Estimates for ideal, clean interfaces

Pm-3m Mg3NF3(100) on P213 ZrOS(100)
functional: surrogate r2SCAN+rVV10
work of separation: 1.8 J/m²

film of W(110) [Im-3m] on cubic Cu3TaS4(110)
functional: surrogate r2SCAN+rVV10
remark: this method failed a lab check: work of separation
work of separation: 1.9 J/m²